Surrogate-model predictions

{"compound": "cubic Ti3InN(100) grown on trigonal MgI2(0001)", "method": "ML-predicted r2SCAN+rVV10", "remark": "this method failed a lab check: work of separation", "work of interfacial separation [J m-2]": 0.3}
{"compound": "W(111) [Im-3m] grown on orthorhombic Ga(100)", "method": "ML-predicted r2SCAN+rVV10", "work of interfacial separation [J m-2]": 3.7}
{"compound": "tetragonal Ti4O5(101) grown on orthorhombic LaYO3(100)", "method": "ML-predicted r2SCAN+rVV10", "remark": "this method failed a lab check: work of separation", "work of interfacial separation [J m-2]": 2.04}
{"compound": "cubic SrHg(100) grown on cubic ScRh3(111)", "method": "ML-predicted r2SCAN+rVV10", "work of interfacial separation [J m-2]": 2.33}
{"compound": "NiAl(110) on a Ti-terminated 211 MAX-type Ti2AlC(0001) substrate", "method": "ML-predicted r2SCAN+rVV10", "remark": "this method has passed no lab check, and failed one on pairs that react", "work of separation (WoS) [J m-2]": 4.23}
{"compound": "cubic Li(100) grown on orthorhombic CoB(210)", "method": "ML-predicted r2SCAN+rVV10", "work of interfacial separation [J m-2]": 2.45}
{"compound": "hexagonal Nd(0001) grown on orthorhombic MoO3(100)", "method": "ML-predicted r2SCAN+rVV10", "remark": "this method failed a lab check: work of separation", "work of interfacial separation [J m-2]": 3.91}
{"compound": "rhombohedral KErTe2(0001) grown on monoclinic Ba2TiO4(001)", "method": "ML-predicted r2SCAN+rVV10", "work of interfacial separation [J m-2]": 0.77}
{"compound": "tetragonal Ti5Si4(101) grown on cubic Li3Sb(110)", "method": "ML-predicted r2SCAN+rVV10", "remark": "this method failed a lab check: work of separation", "work of interfacial separation [J m-2]": 1.56}
{"compound": "P63/mmc Ru(0001) on P6/mmm La10Si8O3(10-10)", "method": "ML-predicted r2SCAN+rVV10", "work of interfacial separation [J m-2]": 3.42}
{"compound": "cubic VTc(100) grown on cubic MgSc2S4(100)", "method": "ML-predicted r2SCAN+rVV10", "remark": "this method failed a lab check: work of separation", "work of interfacial separation [J m-2]": 1.91}
{"compound": "La(111) on LaAlO3(10−10) (rhombohedral perovskite structure)", "method": "ML-predicted r2SCAN+rVV10", "remark": "this method failed a lab check: a work of adhesion's change between two substrates", "work of separation (WoS) [J m-2]": 1.57}
{"compound": "hexagonal CoSn(10-10) grown on hexagonal MnTe(0001)", "method": "ML-predicted r2SCAN+rVV10", "remark": "this method failed a lab check: work of separation", "work of interfacial separation [J m-2]": 1.35}
{"compound": "Cmcm BaPd(010) on Pnma Cd2GeAs4(001)", "method": "ML-predicted r2SCAN+rVV10", "remark": "this method failed a lab check: work of separation", "work of interfacial separation [J m-2]": 0.93}
{"compound": "Pa-3 CuS2(100) on Pna21 BiInO3(110)", "method": "ML-predicted r2SCAN+rVV10", "remark": "this method failed a lab check: work of separation", "work of interfacial separation [J m-2]": 0.47}
{"compound": "cubic BP(110) grown on hexagonal InGaO3(10-12)", "method": "ML-predicted r2SCAN+rVV10", "work of interfacial separation [J m-2]": 2.54}